A fitted model's guesses for known or invented materials (not first-principles results):

Crystal; Symmetry; System; Method; Remark; Result
Hg₃HfTe₂H₆; P3̄m1; -; ML-r²SCAN; -; electron effective mass 0.36 m_e
MnFeZnGa; I-4m2; (107) surface; ML-r²SCAN; -; work function Φ 4.42 eV
Li2ZrGe2O7; P-1; at 300 K; ML-r²SCAN; -; isotopically pure lattice thermal conductivity 3.7 W m⁻¹ K⁻¹
BaSi₂O₂N₂; Pbcn; C on the N site; ML-DD-RSH-CAM; further charges may be stable; charge-state transition level (+/0) referenced to the VBM 1.39 eV
LiGa(110) (Fd3̄m)/Ca₄P₂O(101) (I4/mmm) interface; -; -; ML-r2SCAN+rVV10 with HSE06 band edges; this method failed a lab check; n-type barrier height 0.86 eV
Ta₀.₄₇B₀.₂₆Sr₀.₂₇O₁.₈₃₅ glass; -; -; ML-r2SCAN with HSE06's shift; "a learned potential made the glass; this method failed a lab check"; predicted Tauc gap 5.01 eV
Mg₄Se₃S; Pmn2₁; N on the S site; ML-r2SCAN+rVV10 with HSE06 band edges; further charges may be stable; charge-state transition level (0/-) referenced to the VBM 0.95 eV
Sc₂S₃ (scandium(III) sulfide); Fddd; F on the S site; ML-r2SCAN with HSE06 band edges; further charges may be stable; charge-state transition level (+/0) referenced to the VBM 1.98 eV
LaPoF; P63/mmc; -; ML-r²SCAN; -; κ_L (avg., isotopically pure, 300 K, r2SCAN-BTE) 3.14 W m⁻¹ K⁻¹
TaN(100)–1L-Bi₂Se₃ interface; -; -; ML-r2SCAN+rVV10 with HSE06 band edges; this method failed a lab check; n-type barrier height -0.76 eV
V₄PtZn₂(131); Cmmm; -; ML-r²SCAN; -; work function Φ 4.38 eV
LaGaO₃/SrZrO₃ heterojunction on KTaO₃(001); -; -; an ML model of a dielectric-dependent hybrid + spin-orbit coupling; this method failed a lab check; valence band offset E_v(LaGaO₃) − E_v(SrZrO₃) 0.47 eV